Neural-network predictions:

Compound; Space group; Method; Remark; Result
Cs2Ba2SrO4; P2; ML-r2SCAN+rVV10; without LO-TO splitting; highest-frequency Γ mode without LO–TO splitting 449 1/cm
YAg4In2; I4/mmm; ML-DFT (r2SCAN); -; E_f -0.23 eV per atom